{"compound": "CdAu2SiS4", "space_group": "I-42d", "system": "evaluated at temperature T = 300 K", "method": "ML-r2SCAN+rVV10", "percentage of κ_lat carried by phonon coherences": 16}